Estimated by a model fitted to DFT

- MnGa(001)/cubic ZrO2(110) interface: ML-r2SCAN+rVV10 (remark: this method failed a lab check: work of separation) ideal work of separation 1.73 J/m^2
- Fe4N(110)/Sm2O2Se(01-11) interface: ML-r2SCAN+rVV10 (remark: this method failed a lab check: work of separation) ideal work of separation 2.04 J/m^2